Output of a DFT surrogate for real and hypothetical materials (not calculations):

| Formula | Space group | Theory | Static refractive index n(0) |
|---|---|---|---|
| strontium hydride | Pnma, No. 62 | ML-r²SCAN shifted to the HSE06 gap | 1.92 |
| FeTeBiO6 | P-31c | ML-r²SCAN+U shifted to the HSE06 gap | 2.21 |
| PuBiCaO6 | P-31c, No. 163 | ML-r²SCAN shifted to the HSE06 gap | 2.32 |
| Ba2TaN3 | Cmc21 | ML-r²SCAN shifted to the HSE06 gap | 2.31 |
| B5H9NS2 | P-1, No. 2 | ML-r²SCAN+rVV10 shifted to the HSE06 gap | 1.81 |
| Bi6TiO8(VO4)2 | C2 | ML-r²SCAN shifted to the HSE06 gap | 2.27 |
| MnSeS | F-43m, No. 216 | ML-r²SCAN shifted to the HSE06 gap | 4.15 |
| KBiC2O6 | R-3, No. 148 | ML-r²SCAN shifted to the HSE06 gap | 1.77 |
| CuZn4Ba3SeO11 | P2_1/c, No. 14 | ML-r²SCAN shifted to the HSE06 gap | 1.92 |
| C10H7BrCuNO | P-1, No. 2 | ML-r²SCAN+rVV10 shifted to the HSE06 gap | 1.98 |
| Rb2Li2HfS4 | C222 | ML-r²SCAN+rVV10 shifted to the HSE06 gap | 1.97 |
| YLi2NaCl6 | R3, No. 146 | ML-r²SCAN shifted to the HSE06 gap | 1.69 |
| ZrAg2HgF8 | P2/m, No. 10 | ML-r²SCAN shifted to the HSE06 gap | 1.64 |
| In2ZnBr2F2 | C2/m, No. 12 | ML-r²SCAN+rVV10 shifted to the HSE06 gap | 2.24 |
| FeSbSe | Pca2_1, No. 29 | ML-r²SCAN shifted to the HSE06 gap | 4.41 |
| FeCaO2 | Pmmn, No. 59 | ML-r²SCAN+U shifted to the HSE06 gap | 2.04 |